{"compound": "a-Si0.86B0.14O0.965N0.643", "method": "ML-r2SCAN+rVV10", "remark": "a learned potential made the glass", "formation energy [eV/atom]": -2.0}
{"compound": "Mg4ZnIn4", "space_group": "I4/mmm, No. 139", "method": "ML-r2SCAN", "formation energy [eV per atom]": 0.0}
{"compound": "B6As (01-12) (R-3m) covered by CdSe (11-20) (P63mc)", "method": "ML-r2SCAN+rVV10 with HSE06 band edges", "valence offset (film less substrate) [eV]": 0.2}
{"compound": "Sb4O4BrF3", "space_group": "P-1", "method": "ML-r2SCAN", "mean electron effective mass [electron masses]": 1.1}